Learned estimates of DFT results (not simulated directly):

When La10Mg5Os16Ru24 (space group Amm2) is calculated with ML-r²SCAN, the formation energy is -0.2 eV per atom.